Machine-learning estimates, not calculations

When the Be_Ga-C_Ga pair in beta-Ga2O3 is calculated with surrogate HSE06, the binding energy, neutral complex from neutral partners is 3.61 eV.

We ran surrogate HSE06 on a Ca_Mo substitution paired with In in place of one Mo atom in bulk 2H-MoS2 and found that its defect-pair binding energy for Ca_Mo(-1) + In_Mo(-1) → Ca_Mo–In_Mo(-2) is 0.37 eV.

When Pt occupying one Si site immediately neighbouring Ga on the Si sublattice in 4H-SiC is calculated with ML-HSE06, the binding energy when E_F lies at mid-gap is -0.07 eV.

We ran ML-HSE06 on a Li_i interstitial beside interstitial H in germanium and found that its binding energy (positive if they attract) (between neutral defects) is 1.44 eV.